Every entry in this file is a machine-learned estimate of what the listed functional would return, not a calculated or measured result. Some random noise has been added.

Within the ML-estimated HSE06 approximation, the neutral-interstitial binding energy for the complex formed when the Cl_i defect joins the BiV cluster in germanium takes the value 2.60 eV.
The value we adopt for the ML-estimated HSE06 total vacancy-dopant binding energy of a dopant-vacancy complex of composition MgB2V in Si (Fd-3m) (remark: all defects neutral) is about 3.5 eV.
The ML-estimated HSE06 interstitial-to-cluster binding energy for a vacant site bordered by two Al in substitutional positions in silicon with an interstitial Zr atom attached (remark: all defects neutral) is 2.3 eV.
Using ML-estimated HSE06, we find that the association energy (energy released on pairing, with all species neutral) for a pair of adjacent defects in Si (Fd-3m) comprising an interstitial Au atom and In at a site normally held by Si is 1.7 eV.
The ML-estimated HSE06 result for the pair binding energy (energy of the isolated neutral defects minus that of the neutral pair) of substitutional As on the Si site as a nearest neighbour of Mo substituting for Si in silicon is about 1.9 eV.
Method: ML-estimated HSE06; property: sequential binding energy (energy with which the preformed neutral cluster holds one further neutral interstitial); structure: Ge containing interstitial B attached to a monovacancy with one Bi substituted in its first shell; value: about 5.1 eV.
For a system consisting of C at an interstitial site adjacent to a single Zn interstitial in germanium (remark: all defects neutral), the ML-estimated HSE06 binding energy is 2.0 eV.
The ML-estimated HSE06 functional places the association energy (energy released on pairing, with all species neutral) for a single S interstitial and a single vanadium interstitial in adjacent positions in the Ge (Fd-3m) lattice at 1.31 eV.
At the ML-estimated HSE06 level, the pairwise binding energy for the 1NN complex of the As-on-Ge substitution with interstitial Cr in SiGe, ordered as zinc blende (the real alloy is random) (remark: all defects neutral) is about 0.5 eV.
Using ML-estimated HSE06, we find that the neutral-pair binding energy (positive when the pair is more stable than its separate neutral parts) for a pair of adjacent defects in silicon comprising substitutional H on the Si site and Mn at an interstitial site is 2.9 eV.
When the 1NN complex of B on the Ge sublattice with Ru on a host lattice site in Ge is treated with ML-estimated HSE06, the defect-pair binding energy (all species neutral, positive for attraction) is -0.2 eV.
Checked the ML-estimated HSE06 association energy (energy released on pairing, with all species neutral) for one Mn atom in an interstitial position immediately neighbouring the Ga-on-Ge substitution in SiGe and got about 1.29 eV.
What does ML-estimated HSE06 give for the defect-defect binding energy of substitutional Pd on the Ge site immediately neighbouring substitutional Si on the Ge site in germanium (remark: all defects neutral)? 0.0 eV.
